1. melt-quenched amorphous Ga8As30Sb2Se60: ML-HSE06 (remark: a learned potential made the glass) estimated gap without tail states 2.1 eV
2. melt-quenched amorphous As15Sb4Te81: ML-HSE06 (remark: a learned potential made the glass) estimated gap without tail states 1.1 eV
3. melt-quenched amorphous 27.4La2O3·42SiO2·26.8SrO·3.8TiO2: ML-r2SCAN (remark: a learned potential made the glass) estimated gap with tail states 4.1 eV
4. melt-quenched amorphous Ta0.5Si0.5O1.99N0.173: ML-r2SCAN (remark: a learned potential made the glass) estimated gap with tail states 3.2 eV
5. melt-quenched amorphous Si0.54Al0.29Y0.09Ta0.08O1.345N0.336: ML-HSE06 (remark: a learned potential made the glass) estimated gap with tail states 4.4 eV
6. melt-quenched amorphous 33.9Ta2O5·27.4Y2O3·38.7SiO2: ML-HSE06 (remark: a learned potential made the glass) estimated gap with tail states 5.0 eV
7. melt-quenched amorphous Y0.69Si0.31O0.828N0.552: ML-r2SCAN (remark: a learned potential made the glass) estimated gap with tail states 3.0 eV
8. melt-quenched amorphous 78SiO2·15.2La2O3·6.7Al2O3: ML-r2SCAN (remark: a learned potential made the glass) estimated gap with tail states 4.5 eV
9. melt-quenched amorphous 62.8SiO2·28.2Al2O3·9TiO2: ML-r2SCAN (remark: a learned potential made the glass) estimated gap with tail states 3.2 eV
10. amorphous Ge95Mg5 oxynitride with 12% N: ML-HSE06 (remark: a learned potential made the glass) estimated gap with tail states 3.8 eV
11. melt-quenched amorphous (SiO2)0.74(TiO2)0.26: ML-r2SCAN (remark: a learned potential made the glass) estimated gap with tail states 3.6 eV
12. melt-quenched amorphous Sr0.69Si0.31O0.843N0.312: ML-r2SCAN (remark: a learned potential made the glass) estimated gap with tail states 2.2 eV
13. amorphous Sb81Sc19 oxide: ML-r2SCAN (remark: a learned potential made the glass) estimated gap with tail states 2.6 eV
14. amorphous S77Y23 oxide: ML-r2SCAN (remark: a learned potential made the glass) estimated gap with tail states 4.4 eV
15. melt-quenched amorphous As5Sb20Se75: ML-HSE06 (remark: a learned potential made the glass) estimated gap without tail states 1.5 eV
16. melt-quenched amorphous Ge22As13Te20S45: ML-r2SCAN+D3 (remark: a learned potential made the glass) estimated gap without tail states 1.6 eV
17. melt-quenched amorphous 93.6SiO2·3.7Sc2O3·2.7Ta2O5: ML-r2SCAN (remark: a learned potential made the glass) estimated gap with tail states 4.6 eV
18. melt-quenched amorphous Ga32As32Sb12Te5S19: ML-HSE06 (remark: a learned potential made the glass) estimated gap without tail states 1.8 eV
19. melt-quenched amorphous Si43Te34Se23: ML-r2SCAN+D3 (remark: a learned potential made the glass) estimated gap without tail states 1.6 eV
20. amorphous Ge92Ta8 oxynitride with 11% N: ML-HSE06 (remark: a learned potential made the glass) estimated gap with tail states 3.9 eV
21. melt-quenched amorphous Ge24Si3Te73: ML-HSE06 (remark: a learned potential made the glass) estimated gap without tail states 1.3 eV
22. amorphous Mg40Al38Si15Ti7 oxide: ML-r2SCAN (remark: a learned potential made the glass) estimated gap with tail states 3.5 eV
23. amorphous As23Ge7Sb3S67: ML-HSE06 (remark: a learned potential made the glass) estimated gap without tail states 2.8 eV
24. amorphous Si48Sr33Sc19 oxynitride with 5% N: ML-r2SCAN (remark: a learned potential made the glass) estimated gap with tail states 3.9 eV
25. amorphous Sc60Si35Y5 oxide: ML-r2SCAN (remark: a learned potential made the glass) estimated gap with tail states 4.3 eV
26. amorphous La43Si42Al15 oxynitride with 8% N: ML-HSE06 (remark: a learned potential made the glass) estimated gap with tail states 4.9 eV
27. melt-quenched amorphous 98SiO2·2Y2O3: ML-HSE06 (remark: a learned potential made the glass) estimated gap with tail states 6.3 eV
28. amorphous Y48Si30Ti22 oxide: ML-r2SCAN (remark: a learned potential made the glass) estimated gap with tail states 3.5 eV
29. amorphous Ga71Sc29 oxide: ML-HSE06 (remark: a learned potential made the glass) estimated gap with tail states 4.4 eV
30. melt-quenched amorphous Si0.84Sr0.16O1.628N0.142: ML-r2SCAN (remark: a learned potential made the glass) estimated gap with tail states 3.8 eV
31. melt-quenched amorphous Si0.69Al0.31O0.922N0.615: ML-HSE06 (remark: a learned potential made the glass) estimated gap with tail states 4.5 eV
32. melt-quenched amorphous Ge3Si7Sb26Se64: ML-r2SCAN+D3 (remark: a learned potential made the glass) estimated gap without tail states 1.6 eV